Output of a DFT surrogate for real and hypothetical materials.

YLaAl4 (F-43m) | ML-r2SCAN | ρ0λ product: 17.1 ×10⁻¹⁶ Ω m²
Sr2Sb2O7 (strontium pyroantimonate) (Pnma, orthorhombic), (001) surface plane | ML-r2SCAN | estimated band gap at the surface: 1.65 eV
C4H12AgNS5 (Cc, monoclinic) | ML-HSE06 | estimated minimum direct band gap: 2.86 eV
ZnPt5Si (P4/mmm, tetragonal) | ML-r2SCAN | longitudinal wave speed cL: 4.47 km s⁻¹
Ag2MnSnSe4 (Pmn2_1, orthorhombic), at 300 K | ML-r2SCAN+rVV10 | isochoric heat capacity per unit volume: 1.48 MJ/(m³ K)
CuRe2O8 (cupric perrhenate) (P-1, triclinic) | ML-r2SCAN+rVV10 shifted to the HSE06 gap | Δn at 589 nm: 0.060
Sr3Ca3Ga7Au2 (C2, monoclinic) | ML-r2SCAN | absorptive part of the interband relative permittivity at 0.5 eV: 53
HfCr2Ni9 (P6mm, hexagonal) | ML-r2SCAN | ε′(633 nm): -0.6